Estimates for ideal, clean interfaces

compound & theory & remark & work of separation [J/m²] \\
\hline
cubic TiC(100) with an orthorhombic ScGe$_{2}$(010) overlayer & estimated r2SCAN+rVV10 & - & 2.06 \\
cubic AlP(110) with a tetragonal CuGaS$_{2}$(110) overlayer & estimated r2SCAN+rVV10 & - & 1.83 \\
I-4 Zr3Te(110) on Pm-3n V3Sb(110) & estimated r2SCAN+rVV10 & - & 4.61 \\
P-3m1 Ti2O(0001) on Pm-3m MgAg(100) & estimated r2SCAN+rVV10 & - & 2.88 \\
cubic BaTe(100) with a tetragonal WB(001) overlayer & estimated r2SCAN+rVV10 & this method failed a lab check: work of separation & 0.89 \\
tetragonal ZnGa$_{2}$Se$_{4}$(001) with a CsCl-type HoHg(100) overlayer & estimated r2SCAN+rVV10 & this method failed a lab check: work of separation & 3.02 \\
P4/nmm SmSF(001) on I41/a CaZnF4(001) & estimated r2SCAN+rVV10 & - & 1.15 \\
hexagonal MgTe(11$\bar{2}$0) with a tetragonal Rb$_{2}$HgO$_{2}$(101) overlayer & estimated r2SCAN+rVV10 & - & 0.59 \\
tetragonal TiSb$_{2}$(110) with a 413 MAX phase AlTi$_{4}$N$_{3}$(0001) overlayer & estimated r2SCAN+rVV10 & - & 3.38 \\
In(101) on NbSi2(11−21) (C40 structure) & estimated r2SCAN+rVV10 & this method has passed no lab check, and failed one on pairs that react & 1.88 \\
rutile IrO$_{2}$(110) with an AlB2-type YSi$_{2}$(10$\bar{1}$0) overlayer & estimated r2SCAN+rVV10 & - & 3.34 \\
trigonal SnS$_{2}$(0001) with a rutile RuO$_{2}$(110) overlayer & estimated r2SCAN+rVV10 & this method failed a lab check: work of separation & 0.34 \\